Cs4ThTiBr10Cl2 [P1] | ML-DFT-HSE06 | estimated minimum direct band gap: 2.8 eV
N10H6OS2 [P212121] | ML-r²SCAN+rVV10 | estimated minimum direct band gap: 4.8 eV